Estimates, from a fitted model

Columns: ML-estimated room-temperature resistivity [μΩ-cm]; ML-estimated room-temperature thermal conductivity [W/m·K]; ML-estimated volume per atom [Å³ per atom]; ML-estimated polycrystalline shear modulus [GPa]; ML-estimated formation energy [eV atom⁻¹]
Pd3Eu7, 91 1.4 32.6 12.8 -0.56
Sr3Cs5N, 82 1.8 68.1 1.96 -0.16
CuEuCo4As4, 116 8 15.21 55 -0.48
Ba3Si13Rh4, 103 10 18.39 54 -0.55
MnHoSi4, 111 7.7 15.43 93 -0.46
La6Pr3Sn2Ge3Ir9, 134 5.3 22.3 36.3 -0.79
L12 MgAl3, 5.3 150 17.99 28.0 -0.04
CeLiGe, 194 2.2 22.9 34.4 -0.72
P4/nmm EuSi2Ni2, 51 20 15.85 56 -0.70
As2CaCr2, 51 18 18.70 30.5 -0.60
cubic Pt6Tl2Sr (Pa-3, #205), 60 13 18.53 45.9 -0.41
FeLaPS, 300 3.1 19.75 45.7 -1.49
Cmcm TaPd0.97W0.03Te5, 36.8 22 27.3 18.1 -0.33
K0.95Cu0.05Ni1.81Se2, 301 2.3 20.7 16.9 -0.62
LaAg0.3Au0.7Sb2, 48.9 16 26.1 32.0 -0.82
Ga9Be2Y, 32.0 25 16.94 41.6 -0.23